Surrogate-model predictions (not simulated directly):

AlSrO<sub>x</sub>N<sub>y</sub> glass (Al:Sr = 73:27, O:N = 69:31) / an ML model of a learned potential / density: 3.46 g/cm³